Formula  Space group  Case  Method  Remark  Result
AgTaO3/LaAl0.5In0.5O3 on Ba0.5Pb0.5TiO3(001)  -  -  an ML model of a dielectric-dependent hybrid+SOC  this method failed a lab check  CBM of LaAl$_{0.5}$In$_{0.5}$O$_3$ relative to AgTaO$_3$ 2.35 eV
InSe(0001) [P$\bar{6}$m2]/orthorhombic GeSe(100) heterojunction  -  -  ML-r²SCAN+rVV10 with HSE06 band edges  -  VBM of InSe relative to GeSe -0.71 eV
monoclinic ErRh3As2  C2/m, No. 12  -  ML-r²SCAN, from the Fermi surface  -  average plasma frequency 2.16 eV
O$_6$Pt$_2$RaSr  P2$_1$/c, #14  -  ML-HSE06  -  predicted E$_g$ 3.23 eV
PbSnO$_3$/SrZrO$_3$ heterojunction, coherently strained to (001)-oriented CaTiO$_3$  -  -  an ML model of a dielectric-dependent hybrid+SOC  this method failed a lab check  VBM of PbSnO$_3$ relative to SrZrO$_3$ 0.98 eV
Li$_2$S$_2$Zn  P3, #143  neutral zinc-site vacancy (VZn), Zn-rich regime  ML-r²SCAN+rVV10  -  defect formation enthalpy ΔH$_f$ 3.65 eV
CdGaKSe$_3$  P$\bar{1}$, #2  temperature: 300  ML-r²SCAN+rVV10  -  κ$_L$ (avg., isotopically pure, 300 K, r2SCAN-BTE) 0.72 W/m·K
CdLaSe$_2$  P2$_1$/c, #14  arsenic incorporated on the selenium sublattice (AsSe), optimal growth conditions for forming the defect  ML-r²SCAN with HSE06 band edges  further charges may be stable  defect formation energy with E$_F$ halfway between the VBM and CBM 0.30 eV
KGaCl$_4$ (potassium tetrachlorogallate)  Pnma, #62  -  ML-HSE06  -  ε$_∞$ 2.49
β-AlGaO$_3$/β-AlIn$_{0.25}$Ga$_{0.75}$O$_3$ heterojunction, coherently strained to ($\bar{2}$01)-oriented β-Ga$_2$O$_3$  -  -  an ML model of a dielectric-dependent hybrid+SOC  this method failed a lab check  CBM of β-AlIn$_{0.25}$Ga$_{0.75}$O$_3$ relative to β-AlGaO$_3$ -0.18 eV
ordered BaSn$_{0.5}$Si$_{0.5}$As$_2$  I$\bar{4}$2m, #121  -  ML-HSE06  -  predicted E$_g$ 0.43 eV
body-centered cubic niobium  -  dilute solid solution of strontium  ML-r2SCAN  -  impurity solution energy relative to its pure element 3.37 eV